P-3m1 CaMg2Sb2(0001) on I41/amd BaCu2O2(100) was studied in ML-r²SCAN+rVV10 with HSE06 band edges, where its valence band lineup (CaMg2Sb2 measured from BaCu2O2) equals 1.71 eV.
Within ML-r²SCAN, MgHfCuZn [F-43m] is found to have a plasma energy of 5.32 eV.
a lanthanum(001) coating on thorium dioxide (110) was studied in ML-r²SCAN+rVV10 (remark: this method failed a lab check), where its work of separation W_sep equals 1.44 J m⁻².
glassy gallium-germanium-tellurium (28 at.% Ga, 30 at.% Ge and 42 at.% Te) was studied in ML-r²SCAN+rVV10 (remark: a learned potential made the glass), where its Young's modulus equals 41.7 GPa.
BaScCu4 [F-43m] was studied in ML-r²SCAN, where its predicted bandgap equals 0.00 eV.
Within ML-RPBE, V16Se15Cl(102) [Fmm2] is found to have an adsorption energy of atomic nitrogen at the GGA-RPBE level of -0.60 eV.
Mo2SrO5(0001) [R-3c] was studied in ML-r²SCAN, where its E_vac − EF equals 1.99 eV.
Pm4Rh3Ni [I4/mmm] was studied in ML-r²SCAN (remark: 4f levels left out), where its predicted bandgap equals 0.00 eV.
Within an ML model of the study of adsorption in HSE06 (starting from r²SCAN's structures), the (110) surface of NbAg3 [Pm-3m] is found to have a ΔE_S* (HSE06) of -2.52 eV.
Within ML-r²SCAN+rVV10, amorphous Hf49Te30La18W3 oxide (remark: a learned potential made the glass) is found to have a formation energy relative to the pure elements of -2.89 eV per atom.
Within ML-HSE06, AlNiSc3S7 [P63] is found to have a predicted bandgap of 2.60 eV.
GeSiHCl [P3m1] was studied in ML-r²SCAN, where its heat of formation equals -0.38 eV per atom.